Values estimated by a neural network for materials that may not exist (not calculations)

- amorphous Si69Y25Mg6 oxide: ML-r²SCAN (remark: a learned potential made the glass) energy of formation -3.1 eV/atom
- amorphous Sb48La33Sr19 oxide: ML-r²SCAN (remark: a learned potential made the glass) energy of formation -2.6 eV/atom
- Si₁₉.₃Sr₁₆.₈Ta₄.₉O₄₁.₉N₁₇.₁ glass: ML-r²SCAN (remark: a learned potential made the glass) energy of formation -2.5 eV/atom
- Si-Sr-Sc-O glass (cation ratio Si:Sr:Sc = 69:24:7): ML-r²SCAN (remark: a learned potential made the glass) energy of formation -3.1 eV/atom
- amorphous Si44La29Al27 oxide: ML-r²SCAN (remark: a learned potential made the glass) energy of formation -3.2 eV/atom
- amorphous Cr55Si39Y6 oxynitride with 40% N: ML-r²SCAN (remark: a learned potential made the glass) energy of formation -2.0 eV/atom
- amorphous Si77Sr23 oxynitride with 23% N: ML-r²SCAN (remark: a learned potential made the glass) energy of formation -2.5 eV/atom
- Si₁₄.₂Al₁₁.₆Ti₁₁.₆O₅₀.₁N₁₂.₅ glass: ML-r²SCAN (remark: a learned potential made the glass) energy of formation -2.6 eV/atom
- germanium-selenium-sulfur glass (23 at.% Ge, 53 at.% Se and 24 at.% S): ML-r2SCAN+D3 (remark: a learned potential made the glass) energy of formation -0.1 eV/atom
- amorphous Si59Y32Sc9 oxynitride with 32% N: ML-r²SCAN (remark: a learned potential made the glass) energy of formation -2.6 eV/atom
- Si₂₉.₃Sc₈.₈O₄₂.₁N₁₉.₈ glass: ML-r²SCAN (remark: a learned potential made the glass) energy of formation -2.4 eV/atom
- amorphous La49Si43Sr8 oxynitride with 30% N: ML-r²SCAN (remark: a learned potential made the glass) energy of formation -2.8 eV/atom
- Mg-Ta-Y-O glass (cation ratio Mg:Ta:Y = 72:17:11): ML-r²SCAN (remark: a learned potential made the glass) energy of formation -2.9 eV/atom
- Si-Ta-Sc-O glass (cation ratio Si:Ta:Sc = 39:32:29): ML-r²SCAN (remark: a learned potential made the glass) energy of formation -3.1 eV/atom
- amorphous Ge14As10S25Te51: ML-r2SCAN+D3 (remark: a learned potential made the glass) energy of formation 0.0 eV/atom
- amorphous Si62La31Mg7 oxide: ML-r²SCAN (remark: a learned potential made the glass) energy of formation -3.2 eV/atom
- gallium-germanium-arsenic-selenium glass (13 at.% Ga, 8 at.% Ge, 19 at.% As and 60 at.% Se): ML-r2SCAN+D3 (remark: a learned potential made the glass) energy of formation -0.2 eV/atom
- amorphous As26Ga4Te70: ML-r2SCAN+D3 (remark: a learned potential made the glass) energy of formation 0.1 eV/atom
- gallium-silicon-antimony-selenium-sulfur glass (20 at.% Ga, 13 at.% Si, 8 at.% Sb, 11 at.% Se and 48 at.% S): ML-r2SCAN+D3 (remark: a learned potential made the glass) energy of formation -0.5 eV/atom
- amorphous Si47La36Ta17 oxynitride with 39% N: ML-r²SCAN (remark: a learned potential made the glass) energy of formation -2.5 eV/atom
- germanium-arsenic-tellurium glass (19 at.% Ge, 26 at.% As and 55 at.% Te): ML-r2SCAN+D3 (remark: a learned potential made the glass) energy of formation 0.1 eV/atom
- Si₂₈.₁La₇O₆₁N₃.₉ glass: ML-r²SCAN (remark: a learned potential made the glass) energy of formation -2.9 eV/atom
- Si₂₃.₇Al₁₀.₇Sr₂.₆O₅₆.₇N₆.₃ glass: ML-r²SCAN (remark: a learned potential made the glass) energy of formation -2.8 eV/atom
- germanium-antimony-sulfur glass (21 at.% Ge, 13 at.% Sb and 66 at.% S): ML-r2SCAN+D3 (remark: a learned potential made the glass) energy of formation -0.3 eV/atom
- amorphous Si9Ge14Se56S21: ML-r2SCAN+D3 (remark: a learned potential made the glass) energy of formation -0.2 eV/atom
- amorphous Ge oxide: ML-r²SCAN (remark: a learned potential made the glass) energy of formation -2.1 eV/atom
- amorphous Si87Y13 oxynitride with 28% N: ML-r²SCAN (remark: a learned potential made the glass) energy of formation -2.4 eV/atom
- amorphous Si45Ti38Mg17 oxynitride with 25% N: ML-r²SCAN (remark: a learned potential made the glass) energy of formation -2.5 eV/atom
- Si₂₉.₃Y₇.₃O₅₀.₇N₁₂.₇ glass: ML-r²SCAN (remark: a learned potential made the glass) energy of formation -2.6 eV/atom
- gallium-germanium-selenium glass (11 at.% Ga, 35 at.% Ge and 54 at.% Se): ML-r2SCAN+D3 (remark: a learned potential made the glass) energy of formation -0.3 eV/atom
- germanium-silicon-selenium glass (29 at.% Ge, 22 at.% Si and 49 at.% Se): ML-r2SCAN+D3 (remark: a learned potential made the glass) energy of formation -0.2 eV/atom
- Si-Mg-O glass (cation ratio Si:Mg = 63:37): ML-r²SCAN (remark: a learned potential made the glass) energy of formation -2.9 eV/atom